These calculated values have been blurred a little, so none is exact

hafnium oxide HfO2 (Pca2_1, No. 29), nitrogen–silicon defect pair (N_O–Si_Hf)
functional: approximate HSE06
association energy (positive if bound) for N_O^{3+} + Si_Hf^{0} -> (N_O–Si_Hf)^{3+}: 2.32 eV